compound & space group & theory & remark & result \\
\hline
Sr$_{2}$AuZn$_{3}$Sn$_{4}$ & P$\bar{3}$ & ML-r2SCAN & - & bulk modulus 55 GPa \\
La$_{2}$Zn$_{27}$Pd$_{6}$O & P1 & ML-r2SCAN & - & plasma frequency 3.4 eV \\
Nb on CdSe(0001) & - & ML-r2SCAN & - & interface energy 0.0 J/m² \\
amorphous SiO$_{2}$/HfO$_{2}$ stack with a layer of thorium oxide at a cation areal density of 10.9×10¹⁴ cm⁻² & - & ML-r2SCAN & a learned potential made the glass; this method failed a lab check; the HfO2 is largely crystalline & threshold shift -0.41 V \\